Machine-learning estimates, not calculations

Q: What does estimated DFT (r2SCAN) give for Va(Si)-mediated Zr(Si) diffusion in cubic SiC (No. 216) (3C, q=0)?
A: The migration barrier is 5.2 eV.

Task: estimate the surrogate hybrid DFT (HSE06) result for zinc interstitial migration in cubic C (No. 227) (diamond-cubic, q=+2).
Answer: migration barrier 2.12 eV

Q: What does estimated DFT (r2SCAN) give for Va(Zr)-mediated Re(Zr) diffusion in tetragonal ZrO2 (No. 137) (tetragonal, q=-1)?
A: The migration barrier is 3.3 eV.

Task: estimate the ML-estimated DFT (r2SCAN) result for Nb migration by the vacancy mechanism in ZnO (P63mc) (wurtzite, on Zn's site, paired with a vacancy of Zn, charge +1).
Answer: migration barrier 1.79 eV

Q: What does surrogate hybrid DFT (HSE06) give for cobalt interstitial migration in cubic AlAs (No. 216) (zinc-blende, q=+1)?
A: The migration barrier is 0.64 eV.

Q: What does estimated DFT (r2SCAN) give for Sc migration by the vacancy mechanism in NiSi2 (Fm-3m) (fluorite-type, on Ni's site, paired with a vacancy of Ni)?
A: The migration barrier is 3.33 eV.

Task: estimate the estimated hybrid DFT (HSE06) result for iron interstitial migration in hexagonal WSe2 (No. 194) (bulk 2H, q=0).
Answer: migration barrier 1.01 eV

Task: estimate the ML-predicted hybrid DFT (HSE06) result for As migration by the interstitial mechanism in La2O3 (P-3m1) (hexagonal, charge +1).
Answer: migration barrier 1.01 eV